Zn7O6Se (C2, no. 5) by ML-r2SCAN -> shear modulus 38.3 GPa